Properties predicted by machine learning

ML-r²SCAN and r²SCAN+rVV10 gives NpNa4Se5 [I4/m, #87] a static ε_r of 14.6.